Machine-learning estimates, not calculations

- BP(100) [F-43m] with an AuZn(100) [Pm-3m] overlayer: ML-r2SCAN+rVV10 (remark: this method failed a lab check: work of separation) work of separation 2.2 J/m²
- Pr2O2Se(0001) [P-3m1] with a Ni3Sn4(001) [C2/m] overlayer: ML-r2SCAN+rVV10 (remark: this method failed a lab check: work of separation) work of separation 0.9 J/m²
- I4/mcm Nb5Ge3(110) on P3121 GeO2(10-11): ML-r2SCAN+rVV10 (remark: this method failed a lab check: work of separation) work of separation 2.7 J/m²
- Rh2P(110) [Fm-3m] with a Ti5Al2C3(0001) [R-3m] overlayer: ML-r2SCAN+rVV10 work of separation 4.5 J/m²
- SnO2(101) [P42/mnm] with a TaIr3(111) [Pm-3m] overlayer: ML-r2SCAN+rVV10 (remark: this method failed a lab check: work of separation) work of separation 3.1 J/m²
- BaTiO3(100) [P4mm] with a TaNi2(001) [I4/mmm] overlayer: ML-r2SCAN+rVV10 (remark: this method failed a lab check: work of separation) work of separation 2.2 J/m²
- ZnGa2Te4(001) [I-4] with a PbZrO3(001) [Pbam] overlayer: ML-r2SCAN+rVV10 work of separation 1 J/m²
- BaTiO3(11-20) [R3m] with a RuAl2(001) [Fddd] overlayer: ML-r2SCAN+rVV10 work of separation 1.2 J/m²